Machine-learning estimates, not calculations

crystal, method, remark, W_sep [J/m²]
orthorhombic CaAg(010) on tetragonal YPO₄(110), estimated r2SCAN+rVV10, this method failed a lab check: work of separation, 0.92
orthorhombic HfSi₂(001) on C15 HfMo₂(100), estimated r2SCAN+rVV10, -, 4.01
hexagonal Cd(0001) on hexagonal ZnS(0001)A, estimated r2SCAN+rVV10, this method failed a lab check: work of separation, 0.65
Fm-3m DyH2(111) on P-3m1 PtSe2(0001), estimated r2SCAN+rVV10, -, 1.65
R-3m Ba2NF(01-12) on Fd-3m Si(111), estimated r2SCAN+rVV10, -, 0.96
Ccce AuSn4(010) on Fm-3m Yb(111), estimated r2SCAN+rVV10, -, 1.99
cubic LaZn(111) on AlB2-type ThNi₂(0001), estimated r2SCAN+rVV10, -, 3.27
tetragonal Nb₃Si(100) on fcc Pb(100), estimated r2SCAN+rVV10, -, 2.12
cubic ScS(100) on cubic LuRh₂(100), estimated r2SCAN+rVV10, -, 2.35
Pnma YAlO3(110) on Pnma SrCaGe(100), estimated r2SCAN+rVV10, -, 1.54
hexagonal Tm(10-10) on B2 TbMg(111), estimated r2SCAN+rVV10, -, 2.14
rutile RuO₂(100) on cubic CsPbBr₃(110), estimated r2SCAN+rVV10, this method failed a lab check: work of separation, 0.55
B2 ErMg(111) on cubic TiIr₃(100), estimated r2SCAN+rVV10, -, 4.31
cubic GaSb(111)B on rhombohedral TlSbTe₂(0001), estimated r2SCAN+rVV10, -, 0.54
I4/mmm SrGa4(103) on Fm-3m TbTe(100), estimated r2SCAN+rVV10, -, 0.99
caesium chloride-type RuSi(110) with a Sr(111) overlayer, estimated r2SCAN+rVV10, "this method has passed no lab check, and failed one on pairs that react", 1.92
C2/c Cu6Sn5(100) on P4/mmm TiAl(001), estimated r2SCAN+rVV10, -, 3.47
cubic Sr₃SnO(100) on cubic Cs₂TeCl₆(110), estimated r2SCAN+rVV10, this method failed a lab check: work of separation, 1.85
cubic SrMg(100) on cubic ScAs(100), estimated r2SCAN+rVV10, -, 1.17
tetragonal Ba₂CaWO₆(112) on δ-UO₃(110), estimated r2SCAN+rVV10, -, 1.99
Fd-3m ZrW2(110) on R-3m Ti5Al2C3(0001), estimated r2SCAN+rVV10, -, 4.45
orthorhombic Pt₂Ge₃(201) on orthorhombic Zr₃AlN(021), estimated r2SCAN+rVV10, -, 3.63
I4/m Ti5Te4(110) on P63/mmc Er(0001), estimated r2SCAN+rVV10, -, 1.84
hexagonal Cd(0001) on pyrite-type PdSb₂(111), estimated r2SCAN+rVV10, -, 1.76
hexagonal YCu₅(10-10) on cubic CoSi₂(111), estimated r2SCAN+rVV10, -, 2.95
palmierite-type Sr₃V₂O₈(0001) on cubic NaCl(100), estimated r2SCAN+rVV10, -, 0.44
antiperovskite K₃AuO(110) on cubic Cs₂TeCl₆(110), estimated r2SCAN+rVV10, -, 0.32
calcium hexaboride-type LaB₆(111) with a CoAl(110) overlayer, estimated r2SCAN+rVV10, "this method has passed no lab check, and failed one on pairs that react", 2.19
cubic Li₂S(111) on hexagonal CdS(0001)B, estimated r2SCAN+rVV10, -, 0.88
rhombohedral Sb₂Te₂Se(0001) on hexagonal GaS(0001), estimated r2SCAN+rVV10, -, 0.21
hexagonal Ru₇B₃(0001) on fluorite-type NiSi₂(111), estimated r2SCAN+rVV10, -, 4.54
D0a TaNi₃(001) on hexagonal MoC(11-20), estimated r2SCAN+rVV10, -, 4.47